Every entry in this file is a machine-learned estimate of what the listed functional would return, not a calculated or measured result. Some random noise has been added.

The value we adopt for the ML-predicted r2SCAN dopant segregation energy (best interface site relative to the semiconductor interior, negative if the interface is preferred) of the vanadium interstitial at the plane of contact between amorphous Dy0.6Hf0.4O1.7 and SiGe3(001) (remark: an idealized interface; a learned potential made the glass) is about -6.6 eV.
Question: For a substitutional Al atom at the interface between amorphous Tm0.7Al0.3O0.91N0.39 and SiGe3(001) (remark: an idealized interface; a learned potential made the glass), what is the segregation energy in ML-predicted r2SCAN? Answer: about 0.18 eV.
The ML-predicted r2SCAN result for the segregation energy per atom (most stable interface position minus a position inside the semiconductor) of the amorphous Tb2O3/Si(001) interface with In at a site normally held by Si (remark: an idealized interface; a learned potential made the glass) is 0.30 eV.
Our ML-predicted HSE06 estimate of the pairwise binding energy for an extra Li atom on the monolayer and the Te_S substitutional defect side by side in monolayer WS2 (remark: all defects neutral) is about 0.48 eV.
Turning to the vanadium interstitial at the boundary between Si(001) and a film of PtGe (remark: an idealized interface), the ML-predicted r2SCAN energy of segregation (dopant at the optimal interface site minus dopant in the semiconductor) amounts to -2.1 eV.
For the nearest-neighbour pair of a single Cu atom replacing Sn and one Au atom in an interstitial position in SnO2, the ML-predicted HSE06 complex binding energy (sum of the two neutral formation energies minus that of the neutral pair) is about 2.9 eV.
Result for SnO (P4/nmm) with Hf substituting for Sn sitting right next to a single H interstitial, ML-predicted HSE06 level, neutral complex binding energy: 1.8 eV.
Applied to Bi at a site normally held by W adjacent to Cd occupying one W site in monolayer WSe2 (remark: all defects neutral), ML-predicted HSE06 gives the defect-pair binding energy as 1.5 eV.
For the pair dissociation energy (energy needed to split the neutral pair into isolated neutral defects) of the Zn_i defect and one O atom in an interstitial position on neighbouring sites in MoS2 (P63/mmc), ML-predicted HSE06 yields 1.15 eV.
The pair dissociation energy (energy needed to split the neutral pair into isolated neutral defects) that ML-predicted HSE06 assigns to Sb substituting for C with one Mn atom in place of a host C atom as its nearest neighbour in C is 4.7 eV.
Density functional theory with ML-predicted r2SCAN puts the work of separation (relaxed, with the impurity staying on whichever surface gives the lower energy) for Cr(110) on B-type pentoxide-type Ta2O5(111) with 9.0 O atoms per square nanometre where the two meet (remark: not checked against measurements) at 0.78 J/m2.
The table lists the ML-predicted HSE06 binding energy (separated minus paired, all defects neutral) for the first-neighbour pair formed by the O_Ge substitutional defect and La on the Ge sublattice in SiGe, ordered as zinc blende (the real alloy is random) as 3.69 eV.
In the ML-predicted HSE06 description of the Bi3PV complex in Ge, the total binding energy (fully separated minus clustered, neutral charge states throughout) is about 6.3 eV.
Method: ML-predicted HSE06; property: pair stabilization energy (energy saved by combining two neutral defects into a neutral complex); structure: Fe at a site normally held by Ti directly beside substitutional Sr on the Ti site in rutile TiO2; value: 0.6 eV.
[ML-predicted r2SCAN] The segregation energy for Ga at a site normally held by Ge at the Ge(001) face beneath a layer of Ga (α-gallium) (remark: an idealized interface) is about 0.0 eV.
